According to ML-r2SCAN, cubic CrMnNbTi (space group F-43m, cubic) has a lowest plasmon energy of 10.2 eV.
According to ML-HSE06, cubic Mg2O4Pb (space group Fd-3m, cubic) has a n of 1.98.
According to ML-r2SCAN, triclinic Ba5In2Zn4 (space group P-1, triclinic) has a reflectance (λ = 550 nm) of 50.4 %.
According to ML-r2SCAN+U, monoclinic CoK2O12P4 (space group Cc, monoclinic) has a vibrational free energy at 298 K of 63 meV/atom.
According to ML-r2SCAN+U, monoclinic O5RuSr (space group P2_1/c, monoclinic) has an electron DOS mass mde of 6.1 m_0.
According to ML-r2SCAN, monoclinic Cu2Ir6Ni6Si6Sr3 (space group Cm, monoclinic) has an estimated Eg^SOC of 0.00 eV.
According to ML-r2SCAN, tetragonal FeHMnSi (space group P4_2/mmc, tetragonal) has a highest magnetic moment on any atom of 2.72 μB.
According to ML-r2SCAN+rVV10, a neutral v_{O} center in monoclinic MoO8V2 (space group Cm, monoclinic) (O-rich) has a change in total magnetization of 1.55 μB.
At the ML-r2SCAN level, C15 EuRh2 shows an Im(ε) at 633 nm of 24.3.
According to ML-r2SCAN+rVV10, WSi2(110) with a CoAl(110) overlayer (remark: this method failed a lab check) has a W_adh (upper limit 2 × metal surface energy) of 4.16 J/m².
At the ML-r2SCAN level, cubic Ca4Ge4Mn3Si (space group P2_13, cubic) shows a modulus of elasticity in tension of 89 GPa.
At the ML-r2SCAN level, Bi3BPbSeO11 (space group P21) shows a largest effective transverse piezoelectric coefficient of a clamped film of 0.79 C m⁻².
According to ML-r2SCAN, La3Zn2In (space group P4/mmm) has a B/G ratio of 2.01.
According to ML-r2SCAN, tetragonal AlAu3Sn4Sr2 (space group P-4m2, tetragonal) has a solar absorptance of an opaque sample of 42.5 %.
According to ML-r2SCAN, trigonal ordered Mg0.5Zn0.5Te (space group P3m1, trigonal) (at 300 K) has a phonon thermal conductivity of 9.4 W/mK.
According to ML-r2SCAN, tetragonal Al4AuCa2Ge3 (space group P-4m2, tetragonal) has an imaginary part of the dielectric constant due to interband transitions at 2 eV of 21.2.
At the ML-r2SCAN level, orthorhombic Au5Ga (space group P222_1, orthorhombic) shows an average speed of sound of 1.179 km/s.
According to ML-r2SCAN, trigonal As2RhZr (space group P-3m1, trigonal) has a lowest plasmon energy of 19.3 eV.
At the ML-r2SCAN+rVV10 shifted to the HSE06 gap level, Ge10H9BrV4OS (space group P-1) shows an index of refraction at 589 nm of 3.47.
At the ML-r2SCAN shifted to the HSE06 gap level, orthorhombic H3LiNa2 (space group Cmce, orthorhombic) shows a direct-transition absorption coefficient α(589 nm) of 0.0 per μm.
According to ML-r2SCAN, ScZn2Co3 (space group P4/mmm) has an Im(ε) at 633 nm of 20.8.
According to ML-r2SCAN, ThNiIn2 (space group P4/mmm) has a phonon cutoff frequency of 174 1/cm.
According to ML-r2SCAN+rVV10, tetragonal CCaOY2 (space group P4/mmm, tetragonal) has a colour parameter L* of 60.0.
According to ML-r2SCAN, TiZr2C3 (space group Immm) has an imaginary part of the dielectric constant due to interband transitions at 5 eV of 10.2.